Crystal; Space group; Case; Functional; Remark; Result
Ti3Te4; R-3; (10-11) surface; ML-RPBE; -; OH adsorption energy (RPBE) -1.41 eV
melt-quenched amorphous O13Si62Zn25 (density 2.176 g/cm³); -; -; ML-r2SCAN+rVV10; a learned potential made the glass; E-modulus 96 GPa